Approximate values from a learned model for possibly hypothetical materials (not simulated directly).

| Compound | Case | Functional | Remark | Defect formation energy at mid-gap [eV] |
|---|---|---|---|---|
| chalcopyrite AgGaTe2 | phosphorus dopant on a gallium site, growth conditions most conducive to defect formation | ML-r2SCAN+rVV10 with HSE06 band edges | further charges may be stable | 1.53 |